Rough figures, taken from calculations and perturbed at random

| crystal | case | theory | remark | result |
|---|---|---|---|---|
| zircon, ZrSiO4 | first-neighbour pair formed by P on the Si sublattice and a single Al atom replacing Si | approximate HSE06 | - | transition level above valence band (+1/0) 0.31 eV |
| monoclinic HfO2 | H_i defect in the first coordination shell of a vacancy left by a missing O atom | approximate HSE06 | the atom fills the vacancy | complex binding energy for total charge +1 2.79 eV |
| zinc-blende GaAs | As on Ga's site next to As on Ga's site | approximate HSE06 | - | binding energy (positive if they attract) (Fermi level at the valence band's top) -1.07 eV |
| β-Si3N4 | Si_N-V_N pair | approximate HSE06 | - | complex binding energy for total charge -2 1.57 eV |